Learned estimates of DFT results for known or invented materials:

ML-r2SCAN gives CeCuSb in P6₃/mmc a volume-specific absorption cross-section σ_abs/V of a small sphere in H₂O (400–700 nm) of 13.4 μm²/μm³.
ML-r2SCAN gives Ga₃Sc₂Sr₂ in C2/m a Young's modulus E of 62 GPa.